Values estimated by a neural network for materials that may not exist (not simulated directly)

We ran ML-r2SCAN, against HSE06's band edges on Au_Zn in CaZnOSe in P63mc and found that its ionisation energy of the defect's deepest level with respect to the closer band edge is 1.26 eV.
When Ag_Zn in B3 ZnO is calculated with ML-r2SCAN, against HSE06's band edges, the ionisation energy of the defect's deepest level with respect to the closer band edge is 0.98 eV.
We ran ML-r2SCAN, against HSE06's band edges on Al_Ru in Nd3RuO7 in Amm2 (remark: 4f levels left out) and found that its ionisation energy of the defect's deepest level with respect to the closer band edge is 0.96 eV.
We ran ML-r2SCAN+rVV10, against HSE06's band edges on Sc_Sn in Sn2SiSe6 in C2/c and found that its ionisation energy of the defect's deepest level with respect to the closer band edge is 0.55 eV.
When F_i in wurtz-stannite Ag2CdSiS4 is calculated with ML-r2SCAN, against HSE06's band edges, the ionisation energy of the defect's deepest level with respect to the closer band edge is 0.57 eV.
When Co on Sb's site in Mg2Sn2Sb3P in C2 is calculated with ML-r2SCAN, against HSE06's band edges, the ionisation energy of the defect's deepest level with respect to the closer band edge is 0.331 eV.
When O on F's site in Tl2ThF6 in P-62m is calculated with ML-r2SCAN+rVV10, against HSE06's band edges, the ionisation energy of the defect's deepest level with respect to the closer band edge is 1.42 eV.
When Ni_Cu in chalcopyrite CuAlTe2 is calculated with ML-r2SCAN, against HSE06's band edges, the ionisation energy of the defect's deepest level with respect to the closer band edge is 0.72 eV.
We ran ML-r2SCAN, against HSE06's band edges on Ru_i in Y3InO6 in R-3 and found that its ionisation energy of the defect's deepest level with respect to the closer band edge is 2.24 eV.
We ran ML-r2SCAN+rVV10, against HSE06's band edges on Sb_Te in Sn4TeS3 in P-1 and found that its ionisation energy of the defect's deepest level with respect to the closer band edge is 0.176 eV.
We ran ML-r2SCAN, against HSE06's band edges on Al_i in BaSn3O4 in P-62c and found that its ionisation energy of the defect's deepest level with respect to the closer band edge is 1.02 eV.
When Pd_Al in Al4Sb3As in P-43m is calculated with ML-r2SCAN+rVV10, against HSE06's band edges, the ionisation energy of the defect's deepest level with respect to the closer band edge is 0.63 eV.
When Cu_Hg in HgZn3Se4 in Pmn21 is calculated with ML-r2SCAN+rVV10, against HSE06's band edges, the ionisation energy of the defect's deepest level with respect to the closer band edge is 0.66 eV.
We ran ML-r2SCAN+rVV10, against HSE06's band edges on Sb_O in Ca3Mg4Cd3Se8O2 in P2/c and found that its ionisation energy of the defect's deepest level with respect to the closer band edge is 1.04 eV.
When Pd on Al's site in AlTaO4 in Pbcn is calculated with ML-r2SCAN, against HSE06's band edges, the ionisation energy of the defect's deepest level with respect to the closer band edge is 2.22 eV.
We ran ML-r2SCAN+rVV10, against HSE06's band edges on H_i in Cu2MgGeTe4 in I-42m and found that its ionisation energy of the defect's deepest level with respect to the closer band edge is 0.313 eV.
When Br_i in Mg2ZnO3 in P-3m1 is calculated with ML-r2SCAN, against HSE06's band edges, the ionisation energy of the defect's deepest level with respect to the closer band edge is 1.83 eV.
We ran ML-r2SCAN, against HSE06's band edges on Ta_Mo in Ba3MoO6 in R-3 and found that its ionisation energy of the defect's deepest level with respect to the closer band edge is 1.28 eV.
We ran ML-r2SCAN+rVV10, against HSE06's band edges on Li_Mg in Mg3RuI8 in P63mc and found that its ionisation energy of the defect's deepest level with respect to the closer band edge is 0.94 eV.
We ran ML-r2SCAN, against HSE06's band edges on Cu_Zn in ZnW2O7 in P21 and found that its ionisation energy of the defect's deepest level with respect to the closer band edge is 1.47 eV.
We ran ML-r2SCAN, against HSE06's band edges on P_O in Na6Nd2Al2BaSnO12 in C2 (remark: 4f levels left out) and found that its ionisation energy of the defect's deepest level with respect to the closer band edge is 2.15 eV.
We ran ML-r2SCAN+rVV10, against HSE06's band edges on H_i in In6Al6SbN11 in P1 and found that its ionisation energy of the defect's deepest level with respect to the closer band edge is 0.254 eV.
We ran ML-r2SCAN, against HSE06's band edges on Mn on Ca's site in CaPoO3 in R-3 and found that its ionisation energy of the defect's deepest level with respect to the closer band edge is 1.55 eV.
When a vanadium dopant on a Ta site in Na2TaNbO6 in R3 is calculated with ML-r2SCAN, against HSE06's band edges, the ionisation energy of the defect's deepest level with respect to the closer band edge is 1.83 eV.